MgGa₂V₃ (Pmma) by ML-r2SCAN → L* (CIELAB colour) 78.1
La₂Mg₆Ga₃ (P6̄2m) by ML-r2SCAN → L* (CIELAB colour) 80.4
ZnIn2Ga4Ge (I-42d) by ML-r2SCAN → L* (CIELAB colour) 90.3
MnInSb3Pt2Au (P-3m1) by ML-r²SCAN+rVV10 → L* (CIELAB colour) 81.3